Properties predicted by machine learning for materials that may not exist (not simulated directly).

## CdSe (110) [F4̄3m] on top of TiO₂ (100) [P4₂/mnm]
ML-r²SCAN+rVV10 with HSE06 band edges results
valence offset (film less substrate): 2.05 eV

## Ge₄As₂Te₇ (0001) [R3̄m] on top of CaF₂ (110) [I4/mmm]
ML-r²SCAN+rVV10 with HSE06 band edges results
valence offset (film less substrate): 4.40 eV

## AgAuF₄ (110) [I4/mcm] on top of B₆P (101̄1) [R3̄m]
ML-r²SCAN+rVV10 with HSE06 band edges results
valence offset (film less substrate): -0.11 eV

## ZnAl₂S₄ (110) [Fd3̄m] on top of CaO₂H₂ (0001) [P3̄m1]
ML-r²SCAN+rVV10 with HSE06 band edges results
valence offset (film less substrate): -0.39 eV

## HfO₂ (011) [Pbca] on top of LiCl (100) [Fm3̄m], coincidence cell 2
ML-r²SCAN+rVV10 with HSE06 band edges results
valence offset (film less substrate): 0.16 eV

## ScAlN₂ (100) [Pmc2₁] [wurtzite (11-20)] on top of BaSnO₃ (110) [Pm3̄m]
ML-r²SCAN+rVV10 with HSE06 band edges results
valence offset (film less substrate): 2.15 eV

## LaGaO₃ (110) [Pnma] on top of BiNbO₄ (010) [Pnna]
ML-r²SCAN+rVV10 with HSE06 band edges results
valence offset (film less substrate): -0.53 eV

## Fm-3m ScN(100) on I4/mmm Ba2PbO4(110)
ML-r²SCAN+rVV10 with HSE06 band edges results
valence offset (film less substrate): 1.85 eV

## YScO₃ (100) [Pnma] on top of ZnF₂ (100) [P4₂/mnm]
ML-r²SCAN+rVV10 with HSE06 band edges results
valence offset (film less substrate): 1.81 eV

## YSF (101̄0) [P6₃/mmc] on top of ZnAl₂S₄ (111) [Fd3̄m]
ML-r²SCAN+rVV10 with HSE06 band edges results
valence offset (film less substrate): -0.88 eV

## CaPtO₃ (110) [Cmcm] on top of InSe (0001) [P6₃/mmc]
ML-r²SCAN+rVV10 with HSE06 band edges results
valence offset (film less substrate): -0.12 eV

## AlInAs₂ (100) [P4̄m2] [zincblende (110)] on top of Ge (110) [Fd3̄m], coincidence cell 2
ML-r²SCAN+rVV10 with HSE06 band edges results
valence offset (film less substrate): -0.89 eV

## SiGe (110) [F4̄3m] on top of NaF (100) [Fm3̄m]
ML-r²SCAN+rVV10 with HSE06 band edges results
valence offset (film less substrate): 4.92 eV

## KTaO₃ (110) [Pm3̄m] on top of CaTiO₃ (001) [Pnma]
ML-r²SCAN+rVV10 with HSE06 band edges results
valence offset (film less substrate): 0.11 eV

## P63/m AcBr3(10-10) on R-3c Ga2O3(10-11)
ML-r²SCAN+rVV10 with HSE06 band edges results
valence offset (film less substrate): 1.59 eV

## P4/nmm LaCuOSe(101) on I-42d SiO2(100)
ML-r²SCAN+rVV10 with HSE06 band edges results
valence offset (film less substrate): 4.33 eV